Approximate values from a learned model for materials that may not exist

With ML-r²SCAN, we obtain for K2YO2 in P-3m1 a room-temperature resistivity of 6.3 μΩ cm. Calculations on Ga₄O₇Zn in C2/c, no. 15 with ML-r²SCAN yield a r2SCAN-BTE orientationally averaged lattice thermal conductivity at 300 K in the isotopically pure limit of 4.2 W m-1 K-1. With ML-r²SCAN, we obtain for Sr₃Fe on a-HfO₂ (remark: a learned potential made the glass) an unrelaxed Wad of 2.55 J/m2. Calculations on P21/c MoO2(010) on R-3m Bi(0001) with ML-r²SCAN+rVV10 (remark: this method failed a lab check) yield an interface separation energy of 0.38 J/m2.